Surrogate-model predictions

R-3c Al2O3(0001)/Fdd2 PtF4(010) interface by surrogate r2SCAN+rVV10 => work of separation 1.25 J/m²
P6_3/mmc PdTe(10-10)/Fddd Ag2SO4(001) interface by surrogate r2SCAN+rVV10 (remark: this method failed a lab check: work of separation) => work of separation 0.54 J/m²